Estimates for ideal, clean interfaces

ML-r2SCAN+rVV10 run on orthorhombic VB(010)/tetragonal CuGaS₂(110) junction (remark: this method failed a lab check: work of separation) finished: W_sep = 2.6 J m⁻²
ML-r2SCAN+rVV10 run on tetragonal NbP(001)/sulvanite-type Cu₃TaTe₄(110) junction (remark: this method failed a lab check: work of separation) finished: W_sep = 2.03 J m⁻²
ML-r2SCAN+rVV10 run on fcc Rh(110)/orthorhombic CaTiO₃(100) junction (remark: this method failed a lab check: work of separation) finished: W_sep = 1.58 J m⁻²
ML-r2SCAN+rVV10 run on La(111)/BaF₂(110) stack (remark: this method failed a lab check: a work of adhesion's change between two substrates) finished: W_sep = 0.75 J m⁻²